Output of a DFT surrogate (not first-principles results):

ML-r2SCAN gives BaMg5Sn2 in P4/mmm a plasma energy ħω_p (r2SCAN) of 2.81 eV.
ML-r2SCAN predicts that Rh2PSb in P21/m has a plasma frequency of 3.33 eV.
ML-r2SCAN gives SrMgRhGe2 in I-4m2 a plasma frequency of 3.96 eV.
ML-r2SCAN predicts that TiCo4Ir in #12 has a plasma frequency of 3.93 eV.
ML-r2SCAN predicts that Hg4AlS8 in #216 has a plasma frequency of 1.73 eV.
ML-r2SCAN gives La2Rh4P3 in I-4m2 a plasma frequency of 2.30 eV.
ML-r2SCAN predicts that Ca2Zn5In3 in #115 has a plasma frequency of 5.73 eV.
ML-r2SCAN predicts that Ba2AgCuAl4 in Amm2 has a plasma frequency of 3.53 eV.
ML-r2SCAN gives Y5Al11CoSb in #7 a plasma frequency of 2.51 eV.
ML-r2SCAN predicts that Mg2ZrRh in #99 has a plasma frequency of 3.70 eV.
ML-r2SCAN predicts that Ba3SrCa3 in #191 has a plasma frequency of 1.28 eV.
ML-r2SCAN gives BaRhGa6 in #123 a plasma frequency of 5.00 eV.
ML-r2SCAN gives VRu2B in P21/m a plasma frequency of 2.85 eV.
ML-r2SCAN gives La11Al2GaCu4 in #44 a plasma frequency of 1.66 eV.
ML-r2SCAN predicts that BaN2SnSb in #129 has a plasma frequency of 3.76 eV.
ML-r2SCAN gives Hf2Cr2Ge2C in #12 a plasma energy ħω_p (r2SCAN) of 2.33 eV.
ML-r2SCAN predicts that Hf15GaGe16Bi2Ir6 in #12 has a plasma frequency of 2.39 eV.
ML-r2SCAN predicts that La2Cu3Zn4In in #115 has a plasma frequency of 4.37 eV.
ML-r²SCAN+rVV10 gives Zr5ZnSb2 in #63 a plasma frequency of 2.58 eV.
ML-r2SCAN predicts that Ni8Ge2Sb in #12 has a plasma frequency of 4.04 eV.
ML-r2SCAN predicts that TaVAu in #129 has a plasma frequency of 3.68 eV.
ML-r2SCAN predicts that Fe3Sc2 in #71 has a plasma frequency of 3.24 eV.
ML-r2SCAN predicts that Ca3Ga2Si6Pd in #139 has a plasma frequency of 3.57 eV.
ML-r2SCAN predicts that MgAu6In in #2 has a plasma frequency of 6.98 eV.